Surrogate-model predictions

Crystal	Space group	System	Theory	Remark	Result
4H-SiC	-	bismuth-selenium pair (BiC–SeC)	estimated DFT-HSE06	-	complex binding energy (Bi_C⁻¹ + Se_C⁰ → (Bi_C–Se_C)⁻¹, > 0 is attractive) 0.25 eV
monoclinic HfO2	P21/c	Na on Hf's site next to Y on Hf's site	ML-estimated DFT-HSE06	-	complex binding energy (neutral pair from neutral constituents, > 0 is attractive) 0.89 eV
ZnO	P63mc	P migration by the interstitial mechanism, wurtzite, charge +1	surrogate DFT-r2SCAN	-	migration barrier 1.16 eV
tetragonal SrTiO₃	I4/mcm, no. 140	gallium-magnesium pair (GaO–MgTi)	ML-estimated DFT-HSE06	shallow levels aren't counted	E(+1/-1) - E_VBM 2.44 eV
GeO2	P42/mnm	Fe migration by the vacancy mechanism, rutile, on Ge's site, paired with a vacancy of Ge, charge -3	estimated DFT-r2SCAN	-	migration barrier 2.81 eV
wurtzite AlN	P6₃mc, no. 186	calcium-nitrogen pair (Ca_Al–Nᵢ)	surrogate DFT-HSE06	shallow levels aren't counted	E(-1/-2) - E_VBM 3.42 eV
Al2O3	C2/m	Nb migration by the interstitial mechanism, θ-phase, charge +4	surrogate DFT-r2SCAN	-	migration barrier 1.76 eV
monoclinic ZrO₂	-	yttrium-vacancy pair (YZr–VZr)	estimated DFT-HSE06	-	complex binding energy (EF at midgap, > 0 is attractive) -0.5 eV
α-quartz SiO₂	P3₂21, no. 154	sodium-sodium pair (Naᵢ–Naᵢ)	ML-estimated DFT-HSE06	-	complex binding energy (Naᵢ⁺¹ + Naᵢ⁺¹ → (Naᵢ–Naᵢ)⁺², > 0 is attractive) -1.08 eV
Cu2O	Pn-3m	P migration by the interstitial mechanism, cuprite, charge -1	ML-estimated DFT-r2SCAN	-	migration barrier 0.97 eV
bulk 2H-WSe₂	P6₃/mmc, no. 194	interstitial silicon (Siᵢ) diffusion, doubly positive	surrogate DFT-HSE06	-	migration barrier 1.33 eV
InGaZnO4	P2/m	Hf on Zn's site next to Sc on Ga's site, an ordered alloy	ML-estimated DFT-HSE06	-	complex binding energy (neutral pair from neutral constituents, > 0 is attractive) 0.14 eV